Y₃PtGe₃ in Pmmn by ML-DFT-r2SCAN => modulus of elasticity in tension 138 GPa
NiZnGa2 in Cmcm by ML-DFT-r2SCAN => average imaginary part of the interband relative permittivity (800–2500 nm) 34
hexagonal ruthenium(0001)/rhombohedral GST124(0001) interface by ML-r²SCAN+rVV10 => potential step due to the interface dipole 0.8 eV
Rb₆Mn₂TeN₂S in P1̄ by ML-DFT-r2SCAN => energy of cohesion 2.8 eV/atom
Ca₂Pd₃CuSi₄ in P4̄m2 by ML-DFT-r2SCAN => T_D 346 K
Zn₆Cr₁₀Ru₅Au₉ in Cmmm by ML-DFT-r2SCAN => bulk resistivity × electron mean free path 26 ×10⁻¹⁶ Ω m²
La₃CuAl in C2/m by ML-DFT-r2SCAN => current spin polarization 4 %
Th₂Ta₂BIr₈ in R3m by ML-DFT-r2SCAN => ε_2^inter(1.25 eV) 34
Ca₂BeGe₂O₇ in P4̄2₁m, neutral oxygen monovacancy (VO), oxygen-rich environment by ML-DFT-r2SCAN => unrelaxed E_form 4.4 eV
trifluoroiodomethane (CIF₃) in Cmce by ML-r²SCAN+rVV10 => hole density-of-states effective mass 6 m_0
CaP₆H₂ in P4/nmm by ML-r²SCAN+rVV10 => energy offset between the first and second valence bands 0.01 eV
interface between cobalt(0001) and ruthenium dioxide (110) by ML-r²SCAN+rVV10 (remark: this method failed a lab check) => equilibrium wetting angle θ_eq 88 degrees